ML estimates for materials that may not exist.

Calculations on v_Ba× in Ba₃TiO₅ [I4/mcm] (Ba-rich) with ML-r²SCAN+rVV10 yield a formation enthalpy of 6.8 eV. Calculations on glassy 49.3La₂O₃–34.3SiO₂–16.4HfO₂ (mol%) with ML-r²SCAN+rVV10 (remark: a learned potential made the glass) yield a Young modulus of 84 GPa. With ML-r²SCAN with HSE06 band edges, we obtain for As_Si in silicon disulfide (SiS₂) [P2₁/c] (remark: further charges may be stable) a (0/−1) defect level above the top of the valence band of 2.2 eV. With ML-r²SCAN+rVV10, we obtain for amorphous Hf61Sr28Si11 oxynitride with 11% N (remark: a learned potential made the glass) a mass per unit volume of 7.2 g/cc. Calculations on BaFeC (103) [P4₂/mmc] with ML-r2SCAN yield a specific surface energy of 0.7 J/m2. Calculations on S₃ZrSb₂ [P-4m2] with ML-r2SCAN yield a ΔHf of -0.9 eV per atom. Calculations on tetragonal Mo₅Si₃ (110)/cubic Cs₂TeBr₆ (100) with ML-r²SCAN+rVV10 with HSE06 band edges (remark: this method failed a lab check) yield an n-type Schottky barrier height of 0.9 eV. Calculations on the tetragonal BaHI (001)/cubic Si (100) heterojunction with ML-r²SCAN+rVV10 with HSE06 band edges yield a ΔEv (BaHI relative to Si) of -1.5 eV. Calculations on the Ta₂Se/GaSe monolayer contact with ML-r²SCAN+rVV10 with HSE06 band edges (remark: this method failed a lab check) yield an n-type Schottky barrier height of 0.5 eV. Calculations on glassy Si₀.₅Sc₀.₄₆La₀.₀₄O₁.₃₃₉N₀.₂₇₄ with ML-HSE06 (remark: a learned potential made the glass) yield a predicted band gap (tail states included) of 4.5 eV. With ML-r2SCAN, we obtain for Ta₂Rh₃ (112) [I4/mmm] a work function of 4.2 eV. Calculations on Ba₄Be₄Ge₁₉ (10-17) [R3c] (from the bulk band edges) with ML-r2SCAN yield a VBM depth below vacuum of 4.0 eV. With ML-HSE06, we obtain for a neodymium atom occupying an iron lattice site in tetragonal Fe2RaS4 [I4/m] (remark: further charges may be stable; 4f levels left out) a (+1/0) defect level above the top of the valence band of 0.5 eV. Calculations on glassy 48Al₂O₃–36La₂O₃–16Ta₂O₅ (mol%) with ML-r²SCAN+rVV10 (remark: a learned potential made the glass) yield a Young modulus of 100 GPa. With ML-RPBE, we obtain for the (112) surface of TaRu2B4 [Immm] an OH adsorption energy (RPBE) of -0.7 eV. Calculations on glassy 77.2ZnO–8.7Al₂O₃–14.1ZrO₂ (mol%) with ML-r2SCAN (remark: a learned potential made the glass) yield a static dielectric constant ε0 of 14. With ML-r2SCAN, we obtain for the (110) surface of BaFeN [C2/m] a work function of 2.1 eV. Calculations on La₃Mg₃Be₃N₇ [P1] with ML-r2SCAN yield an electron effective mass of 0.9 mₑ. With ML-r2SCAN, we obtain for Ac₃Ru₄Ge₁₃ (110) [Pm-3n] a specific surface energy of 1.0 J/m2. With ML-r²SCAN with HSE06 band edges, we obtain for the Nb₃Ga/H-terminated diamond (110) interface (remark: this method failed a lab check) an n-type Schottky barrier height of 4.9 eV. With ML-r²SCAN with HSE06 band edges, we obtain for v_Ir in Cs₃Ir₂H₉ [R-3c] (in the growth that favours it most) (remark: further charges may be stable) a defect formation enthalpy with the Fermi energy at midgap of 2.3 eV. Calculations on an a-Lu₀.₇Si₀.₃O₁.₆₅/Ge stack with ML-r²SCAN with hybrid band edges (remark: a learned potential made the glass; this method failed a lab check) yield a conduction band offset (CBO, Lu₀.₇Si₀.₃O₁.₆₅ relative to Ge) of 3.2 eV. Calculations on K2HfTeSe2 [Cmcm] with ML-r²SCAN+rVV10 yield a predicted band-gap energy of 1.4 eV. Calculations on BaZnZr₂O₆ [Pmn2₁] with ML-r2SCAN yield an electronic dielectric permittivity εel (r2SCAN meta-GGA) of 4.6. With ML-r²SCAN+rVV10, we obtain for AgAlSiSe₄ [I-4] a r2SCAN-BTE orientationally averaged lattice thermal conductivity at 300 K in the isotopically pure limit of 2.1 W/mK. With ML-r²SCAN+rVV10, we obtain for Pb₉TiO₁₁ [P4] a ΔHf of -1.5 eV per atom. Calculations on lanthanum tantalate (LaTaO₄) [C2/c] with ML-PBEsol yield a static dielectric constant κ of 23. Calculations on cubic RuAl (100) grown on trirutile MgSb₂O₆ (100) with ML-r²SCAN+rVV10 (remark: this method failed a lab check) yield an ideal work of separation of 2.9 J/m2. With ML-r²SCAN+U and HSE06, we obtain for Ba₂AlVO₅ [Ima2] an electronic dielectric constant of 3.8. With ML-r2SCAN, we obtain for MgPbAuAlO₄ [P2/m] an electronic dielectric permittivity εel (r2SCAN meta-GGA) of 6.9. With ML-r2SCAN, we obtain for Ir₂VSn [I4/mmm] a predicted band-gap energy of 0.0 eV. Calculations on Fddd TiSi2(111) on P42/mnm MgH2(100) with ML-r²SCAN+rVV10 with HSE06 band edges (remark: this method failed a lab check) yield an n-type Schottky barrier height of 1.7 eV.